Calculated results with some random noise added

Q: What does approximate r2SCAN give for tellurium hopping via vacancies in Si (space group Fd-3m) (diamond-cubic, on Si's site, paired with a vacancy of Si, charge 0, unpaired electrons: 2) (remark: If the spin changes on the way, to 0 unpaired electrons, the barrier in r2SCAN could be as low as 1.95 eV; If the spin changes on the way, to 0 unpaired electrons, the barrier in HSE06 could be as low as 1.97 eV)?
A: The diffusion barrier (in all three dimensions) is 2.33 eV.

Task: estimate the approximate HSE06 result for B on the Si sublattice as a nearest neighbour of a single Mg atom replacing Si in alpha-quartz SiO2 (space group P3221) (remark: the host may rearrange around Mg_Si(0)).
Answer: reaction energy gain for B_Si(-1) + Mg_Si(0) → B_Si–Mg_Si(-1) 1.43 eV

Q: What does approximate HSE06 give for F on O's site next to F on O's site in cubic Y2O3 (space group Ia-3)?
A: The +2/0 level relative to the VBM is 4.85 eV.

Task: estimate the approximate HSE06 result for P_N + V_N complex with charge +1 in Si3N4 (space group P63/m) (β-phase) (remark: At the highest saddle the closed shell isn't the lowest electronic state).
Answer: energy barrier for diffusion (excluding formation) (along [0 0 1]) 5.13 eV

Q: What does approximate HSE06 give for the Sn_C-Sn_C complex in diamond (remark: Sn_C–Sn_C(0) may not be converged; Sn_C–Sn_C(-2) may not be converged)?
A: The 0/-2 transition level relative to the CBM (downward) is 0.7 eV.

Task: estimate the approximate HSE06 result for C at a site normally held by O and substitutional Sr on the Hf site side by side in polar orthorhombic HfO2.
Answer: thermodynamic -2/-3 level above the valence band 4.1 eV

Q: What does approximate HSE06 give for a nearest-neighbor pair of a Sc vacancy and Si replacing a Sc atom in cubic Sc2O3 (space group Ia-3) (remark: the host may rearrange around Si_Sc–v_Sc(+1))?
A: The +1/-2 level relative to the VBM is 1.7 eV.

Task: estimate the approximate HSE06 result for the nearest-neighbour configuration of Li substituting for Ga and the Be_Ga substitutional defect in wurtzite GaN (remark: the host may rearrange around Be_Ga–Li_Ga(0)).
Answer: neutral-state association energy 1.13 eV